Surrogate-model predictions

{"compound": "zircon-type HfSiO₄", "system": "Zr–Al complex (Zr_Si–Al_Si)", "method": "ML-estimated hybrid DFT (HSE06)", "remark": "shallow levels aren't counted", "transition level above valence band (+1/0) [eV]": 0.36}
{"compound": "InP", "system": "vacancy–Ga complex (V_In–Ga_In)", "method": "estimated hybrid DFT (HSE06)", "remark": "shallow levels aren't counted", "transition level above valence band (-2/-3) [eV]": 1.05}